Surrogate-model predictions

With ML-estimated r2SCAN+rVV10, we obtain for the tetragonal TiGa3(112)/cubic HfB12(110) interface a work of separation of 3.28 J/m².

Calculations on the hexagonal TlInS2(0001)/hexagonal PbI2(0001) [4H polytype] interface with ML-estimated r2SCAN+rVV10 yield a work of separation of 0.18 J/m².

Calculations on the orthorhombic KO(010)/tetragonal CsAgO(100) interface with ML-estimated r2SCAN+rVV10 yield a work of separation of 0.51 J/m².

With ML-estimated r2SCAN+rVV10, we obtain for the monoclinic TiS3(001)/orthorhombic Sr3GeO(010) interface a work of separation of 0.94 J/m².

Calculations on the tetragonal Zr3Te(110)/L12 ScRh3(110) interface with ML-estimated r2SCAN+rVV10 yield a work of separation of 5.53 J/m².

Calculations on the NiSi(111)–Na(110) interface with ML-estimated r2SCAN+rVV10 (remark: this method has passed no lab check, and failed one on pairs that react) yield a work of separation of 1.46 J/m².

Calculations on Fm-3m Co(100) on Pnma CaSnO3(010) with ML-estimated r2SCAN+rVV10 (remark: this method failed a lab check: work of separation) yield a work of separation of 2.25 J/m².

Calculations on the orthorhombic Nb2B3(010)/monoclinic Y2GeO5(10-1) interface with ML-estimated r2SCAN+rVV10 (remark: this method failed a lab check: work of separation) yield a work of separation of 2.26 J/m².